HfMo2N [#11] was studied in ML-DFT (r2SCAN), where its density of states at the Fermi level with spin-orbit coupling equals 0.401 per eV per atom.

Within ML-r2SCAN, of the electrons alone, at long wavelengths, SrAlS2 [#6] is found to have a linear birefringence of 0.172.